Estimated by a model fitted to DFT

At the ML-estimated HSE06 level, the 1NN complex of the C-on-Se substitution with the Re-on-W substitution in 2H-WSe2 (remark: shallow levels aren't counted) shows a transition level above valence band (0/-1) of 0.78 eV.

According to surrogate HSE06, the P_O-Te_O complex in wurtzite BeO (remark: shallow levels aren't counted) has a +3/+2 charge-state transition energy above the VBM of 1.29 eV.